Neural-network predictions for possibly hypothetical materials (not simulated directly):

- Li$_4$WO$_5$ in P$\bar{1}$, No. 2, hydrogen at an interstitial site (H$_{i}$): ML-HSE06 hybrid DFT (remark: further charges may be stable) trap level E$_t$ − E$_v$ (0/1+) 4.0 eV
- TlCoZrSe$_3$ (110) in P2$_1$/m, No. 11, from the bulk band edges: ML-HSE06 hybrid DFT ionization energy 4.9 eV
- Mg$_6$Be$_6$Ni$_2$Ge$_9$Ir$_6$ in C2/m, No. 12: ML-r2SCAN meta-GGA predicted VBM–CBM gap 0.0 eV
- Cs$_2$MnSe$_2$ in Ibam, No. 72: ML-r²SCAN+rVV10 and HSE06 total (electronic + ionic) dielectric constant 7
- BePdPt2C2 in Pnma: ML-r2SCAN meta-GGA bulk resistivity at room temperature 18 μΩ-cm
- amorphous SiO$_2$/HfO$_2$ interface modified by an oxide layer of 75 at.% Ba and 25 at.% Yb on a cation basis: ML-r2SCAN meta-GGA (remark: a learned potential made the glass; this method failed a lab check; the HfO2 is largely crystalline) change in threshold voltage -1.16 V
- AgFeSn$_2$Te$_4$ in P2/m, No. 10: ML-r²SCAN+rVV10 plasma frequency 2.4 eV
- a-Al$_2$O$_3$–MoTa interface: ML-r2SCAN meta-GGA (remark: a learned potential made the glass; this method failed a lab check) effective work function (EWF) 3.9 eV
- La12PrRu4 in Im-3: ML-r2SCAN meta-GGA bulk elastic modulus 38 GPa
- ErZn6Al6 in Immm: ML-r2SCAN meta-GGA modulus of elasticity in shear 49 GPa
- a-HfO$_2$–Al$_3$Cr interface: ML-r2SCAN meta-GGA (remark: a learned potential made the glass) unrelaxed W$_{sep}$ 1.8 J m-2
- K$_2$LiIrH$_6$ in Fm$\bar{3}$m, No. 225, temperature: 300: ML-r2SCAN meta-GGA isotopically pure average lattice thermal conductivity at 300 K (r2SCAN, BTE) 5 W m-1 K-1
- Mg$_2$FeSe$_3$ in Cc, No. 9, magnesium self-interstitial (Mg$_{i}$), in the growth that favours it most: ML-r²SCAN+rVV10 with HSE06 band edges (remark: further charges may be stable) midgap formation energy 2.1 eV
- CsH(100) deposited on PbTe(100): ML-r²SCAN+rVV10 with HSE06 band edges valence band offset E$_v$(CsH) − E$_v$(PbTe) -0.7 eV
- Hf$_{0.67}$K$_{0.28}$Ba$_{0.05}$O$_{1.53}$ glass: ML-r²SCAN+rVV10 (remark: a learned potential made the glass) elastic modulus (E) 85 GPa
- a-ZrO$_2$–Ru$_3$Al interface, with 4.5 interfacial O atoms per nm²: ML-r2SCAN meta-GGA (remark: a learned potential made the glass; this method failed a lab check) effective work function (EWF) 4.6 eV
- beryllium in copper at 700 K: ML-r2SCAN meta-GGA segregation free energy at grain boundaries (ΔF$_{seg}$) -0.4 eV
- Ba2Cu2Ga in Immm: ML-r2SCAN meta-GGA modulus of elasticity in shear 12 GPa
- KSrLiAg$_2$GeS$_5$ in I$\bar{4}$2m, No. 121: ML-HSE06 hybrid DFT total (electronic + ionic) dielectric constant 11
- CaPtAl2Si in I4mm: ML-r2SCAN meta-GGA plasma frequency 4.8 eV
- SrCaGa$_3$Au in P$\bar{3}$1m, No. 162: ML-r²SCAN+rVV10 bulk elastic modulus 54 GPa
- Ag$_8$Os$_9$Se$_{14}$O$_6$ in Pbca, No. 61: ML-r²SCAN+rVV10 bulk elastic modulus 115 GPa
- TiN(100) on a GaAs(100) substrate, coincidence cell 2: ML-r²SCAN+rVV10 (remark: this method failed a lab check) work of separation (WoS) 1.1 J m-2
- In$_5$GeAs$_3$Te in P1, No. 1, neutral indium vacancy (V$_{In}$), In-rich: ML-r2SCAN meta-GGA formation energy 2.9 eV